Machine-learning estimates, not calculations

compound; symmetry; system; functional; remark; result
B1 MgO; -; Y_Mg-C_i pair; surrogate HSE06; shallow levels aren't counted; transition level above valence band (+5/+3) 0.92 eV
hexagonal La2O3; -; missing oxygen atom beside a scandium atom occupying a lanthanum site; surrogate HSE06; shallow levels aren't counted; ε(+1/0) referenced to the valence band edge 4.29 eV
bixbyite diindium trioxide; -; interstitial vanadium atom paired with an interstitial K atom; estimated hybrid DFT (HSE06); shallow levels aren't counted; transition level above valence band (+3/+2) 2.01 eV
quartz (SiO2); P3221; complex of bromine on the oxygen site and a K_Si substitution; ML-predicted HSE06; shallow levels aren't counted; transition level above valence band (+2/+1) 0.57 eV